Machine-learning estimates, not calculations

[estimated r2SCAN] ZnS, vacancy-mediated Ge_Zn (V_Zn partner), q = 0, zinc-blende: migration barrier = 1.81 eV
[ML-HSE06] hexagonal La2O3, Na atom at an interstitial site beside an Y_La substitution (remark: shallow levels aren't counted): +1/0 thermodynamic level (from VBM) = 5.02 eV